Surrogate-model predictions

According to surrogate r²SCAN+rVV10, Pnma SrGd2O4(100) on R-3m Sr2NI(0001) has a work of separation of 0.24 J/m². According to surrogate r²SCAN+rVV10, CsCl-type HoHg (100) on a tetragonal Ta2B (001) substrate has a work of separation of 3.5 J/m².